Neural-network predictions for real and hypothetical materials (not simulated directly)

U4CoLa12 in Im-3m, cubic by ML-DFT (PBEsol) -> electrical resistivity at 300 K 155 μΩ·cm